# A fitted model's guesses for possibly hypothetical materials (not first-principles results)

strontium in ruthenium at 800 K was studied in ML-r2SCAN, where its free energy of segregation to grain boundaries equals -1.6 eV.
Cr in Ir at 900 K was studied in ML-r2SCAN, where its free energy of segregation to grain boundaries equals -0.1 eV.
Within ML-r2SCAN, W in Al at 650 K is found to have a free energy of segregation to grain boundaries of -0.4 eV.
Within ML-r2SCAN, Sb in Mo at 500 K is found to have a free energy of segregation to grain boundaries of -1.2 eV.
rhodium in copper at 750 K was studied in ML-r2SCAN, where its free energy of segregation to grain boundaries equals -0.1 eV.
Within ML-r2SCAN, sulfur in tungsten at 550 K is found to have a free energy of segregation to grain boundaries of -2.9 eV.
Au in Cu at 400 K was studied in ML-r2SCAN, where its free energy of segregation to grain boundaries equals -0.3 eV.
bromine in silver at 600 K was studied in ML-r2SCAN, where its free energy of segregation to grain boundaries equals -0.5 eV.
tellurium in copper at 400 K was studied in ML-r2SCAN, where its free energy of segregation to grain boundaries equals -1.0 eV.
yttrium in rhodium at 600 K was studied in ML-r2SCAN, where its free energy of segregation to grain boundaries equals -1.2 eV.
Be in Rh at 750 K was studied in ML-r2SCAN, where its free energy of segregation to grain boundaries equals -0.6 eV.
Sr in hcp Co at 450 K was studied in ML-r2SCAN, where its free energy of segregation to grain boundaries equals -1.9 eV.
As in Ni at 500 K was studied in ML-r2SCAN, where its free energy of segregation to grain boundaries equals -0.6 eV.
iodine in ruthenium at 750 K was studied in ML-r2SCAN, where its free energy of segregation to grain boundaries equals -1.4 eV.
Within ML-r2SCAN, arsenic in ruthenium at 900 K is found to have a free energy of segregation to grain boundaries of -0.9 eV.
Within ML-r2SCAN, niobium in gold at 600 K is found to have a free energy of segregation to grain boundaries of -0.2 eV.
Ga in W at 550 K was studied in ML-r2SCAN, where its free energy of segregation to grain boundaries equals -1.0 eV.
In in Ti at 600 K was studied in ML-r2SCAN, where its free energy of segregation to grain boundaries equals -0.2 eV.
barium in palladium at 750 K was studied in ML-r2SCAN, where its free energy of segregation to grain boundaries equals -1.4 eV.
Within ML-r2SCAN, sulfur in ruthenium at 500 K is found to have a free energy of segregation to grain boundaries of -1.7 eV.
Within ML-r2SCAN, thallium in molybdenum at 700 K is found to have a free energy of segregation to grain boundaries of -1.3 eV.
Sc in Pt at 450 K was studied in ML-r2SCAN, where its free energy of segregation to grain boundaries equals -0.2 eV.
Within ML-r2SCAN, phosphorus in nickel at 650 K is found to have a free energy of segregation to grain boundaries of -1.0 eV.
Within ML-r2SCAN, sodium in silver at 600 K is found to have a free energy of segregation to grain boundaries of -0.3 eV.